# Neural-network predictions for real and hypothetical materials (not calculations)

P4_2/mnm IrO2(100)/R-3m KNdS2(10-14) interface
functional: ML-r²SCAN+rVV10 with HSE06 band edges
remark: this method failed a lab check; 4f levels left out
φ_Bn: 1.55 eV